| crystal | symmetry | case | theory | remark | result |
|---|---|---|---|---|---|
| tetragonal Sr2TiO4(001)/tetragonal SrS2(112) interface | - | - | ML-r2SCAN+rVV10 with HSE06 band edges | - | valence band lineup (Sr2TiO4 measured from SrS2) -2.03 eV |
| In0.8125Ga0.1875As0.875Sb0.125/In0.0625Ga0.9375As0.1875Sb0.8125 heterojunction, coherently strained to (001)-oriented InAs | - | - | ML-HSE06 + spin-orbit coupling | this method failed a lab check | conduction band lineup (In0.0625Ga0.9375As0.1875Sb0.8125 measured from In0.8125Ga0.1875As0.875Sb0.125) 0.62 eV |
| monolayer WSSe (Se side down) on TiTe2 | - | - | ML-r2SCAN+rVV10 | - | unrelaxed interfacial cleavage energy 0.28 J/m^2 |
| LaCr on amorphous HfO2 | - | - | ML-DFT (r2SCAN) | a learned potential made the glass; this method failed a lab check | effective work function of the metal on the dielectric 3.31 eV |
| amorphous IGTO (Sn:In:Ga = 65:30:5) | - | - | ML-DFT (r2SCAN) | a learned potential made the glass | low-frequency dielectric constant 15.0 |
| Au3RhZn4 | Pmmm, orthorhombic | - | ML-DFT (r2SCAN) | - | elastic shear modulus 36.1 GPa |
| V2CoB6 | C2/m | - | ML-DFT (r2SCAN) | - | E_f -0.53 eV per atom |
| Ti3Nb5Fe5As10 | Pm | - | ML-DFT (r2SCAN) | - | ωp 1.46 eV |
| amorphous Ag21S55Te24 | - | - | ML-r2SCAN with HSE06's shift | a learned potential made the glass; this method failed a lab check | predicted Tauc bandgap Eg 0.69 eV |
| RbLiHgSe2 | I-4m2, tetragonal | - | ML-r2SCAN+rVV10 | - | hole effective mass 0.82 m_0 |
| CaTi2Fe9 | R-3m | - | ML-DFT (r2SCAN) | - | elastic shear modulus 76 GPa |
| (001) Ba4Zr3O10 surface | I4/mmm, tetragonal | - | ML-DFT (r2SCAN) | - | IP 3.99 eV |
| Li3Ge3PdPtRh6 | P-1 | - | ML-DFT (r2SCAN) | - | bulk modulus B 170 GPa |
| Ca6GaN5 | P63/mcm, hexagonal | H interstitial | ML-DD-RSH-CAM | further charges may be stable | donor level (1+/0) above Ev 2.09 eV |
| CuAu(101) on BaSO4(100) (baryte structure) | - | - | ML-r2SCAN+rVV10 | this method failed a lab check | work of separation 0.47 J/m^2 |
| Gd on InGaAs2(110) | - | - | ML-DFT (r2SCAN) | - | areal energy density of the interface -3.56 J/m^2 |
| Nb10V4In6GaC7 | C222, orthorhombic | - | ML-DFT (r2SCAN) | - | ωp 2.62 eV |
| Sb2S3 | Pnma, orthorhombic | V_{S} migration, ion charge: -2, path: the easiest | ML-r2SCAN+rVV10 on a learned potential's paths | - | diffusion barrier 0.64 eV |
| EuRu2P2 | I4/mmm, tetragonal | - | ML-DFT (r2SCAN) | - | ωp 3.45 eV |
| tetragonal V3B2(100) grown on tetragonal TbPO4(110) | - | - | ML-r2SCAN+rVV10 | this method failed a lab check | work of separation 1.56 J/m^2 |
| amorphous magnesium silicon barium tin oxide (Si/(Mg+Si+Ba+Sn) = 0.38, Ba/(Mg+Si+Ba+Sn) = 0.11, Sn/(Mg+Si+Ba+Sn) = 0.1) | - | - | ML-r2SCAN+rVV10 | a learned potential made the glass | E-modulus 88 GPa |
| VRa4CuO4(CO3)2 | P-1, triclinic | - | ML-DFT (r2SCAN) | - | high-frequency dielectric constant 3.70 |
| KNbO3/Sr0.5Pb0.5Sn0.75Ge0.25O3 on Sr0.5Ca0.5TiO3(001) | - | - | an ML model of a dielectric-dependent hybrid + spin-orbit coupling | this method failed a lab check | valence band lineup (KNbO3 measured from Sr0.5Pb0.5Sn0.75Ge0.25O3) -0.81 eV |
| Al | Im-3m, cubic | dilute As impurity | ML-DFT (r2SCAN) | - | ΔH_sol (elemental solute reference) 0.77 eV |